Estimates for ideal, clean interfaces

## Pnma NiGe(001) on P4/nmm Ba2OTe(001)
ML-predicted r2SCAN+rVV10 results
remark: this method failed a lab check: work of separation
interface separation energy: 0.61 J m⁻²

## P4/mmm SrNb4O6(001) on I-4 Cu2ZnGeTe4(001)
ML-predicted r2SCAN+rVV10 results
remark: this method failed a lab check: work of separation
interface separation energy: 1.46 J m⁻²

## Pm-3m Ni3Si(110) on Imma Ca3GeO(121)
ML-predicted r2SCAN+rVV10 results
remark: this method failed a lab check: work of separation
interface separation energy: 2.62 J m⁻²

## P6_3/mmc AuSn(10-10) on P-3m1 NiTe2(0001)
ML-predicted r2SCAN+rVV10 results
interface separation energy: 0.71 J m⁻²

## Fddd TiGe2(111) on Pm-3m ZrRu(110)
ML-predicted r2SCAN+rVV10 results
interface separation energy: 3.08 J m⁻²

## Fd-3m SrPd2(100) on Fm-3m KH(100)
ML-predicted r2SCAN+rVV10 results
remark: this method failed a lab check: work of separation
interface separation energy: 1.12 J m⁻²

## Pmn21 TaIrTe4(001) on Cmcm ZrSi2(010)
ML-predicted r2SCAN+rVV10 results
interface separation energy: 1.41 J m⁻²

## C2/c CaGa4O7(100) on Fm-3m CrN(100)
ML-predicted r2SCAN+rVV10 results
interface separation energy: 2.55 J m⁻²

## Fm-3m Co(111) on Cmcm Zr3AlN(010)
ML-predicted r2SCAN+rVV10 results
interface separation energy: 4.24 J m⁻²

## I4/mmm Gd2BiO2(103) on P6_3/mmc AlTi4N3(0001)
ML-predicted r2SCAN+rVV10 results
interface separation energy: 3.06 J m⁻²

## P6_3/mmc Pt2Si3(0001) on F-43m AlAs(110)
ML-predicted r2SCAN+rVV10 results
remark: this method failed a lab check: work of separation
interface separation energy: 1.26 J m⁻²

## Li(110) bonded to Si-terminated V3Si(111)
ML-predicted r2SCAN+rVV10 results
remark: this method has passed no lab check, and failed one on pairs that react
work of interfacial separation per unit area: 2.1 J m⁻²

## Fm-3m ThN(110) on P-3m1 MgCl2(0001)
ML-predicted r2SCAN+rVV10 results
remark: this method failed a lab check: work of separation
interface separation energy: 0.47 J m⁻²

## TiAl(101) on ScB2(10−11) (aluminium diboride structure)
ML-predicted r2SCAN+rVV10 results
remark: this method has passed no lab check, and failed one on pairs that react
work of interfacial separation per unit area: 3.17 J m⁻²

## Pt3Sn(111) on NaTaO3(120) (orthorhombic perovskite structure)
ML-predicted r2SCAN+rVV10 results
remark: this method failed a lab check: a work of adhesion's change between two substrates
work of interfacial separation per unit area: 0.91 J m⁻²

## 4H SiC(0001)B on P-3m1 SrMg2N2(0001)
ML-predicted r2SCAN+rVV10 results
interface separation energy: 2.76 J m⁻²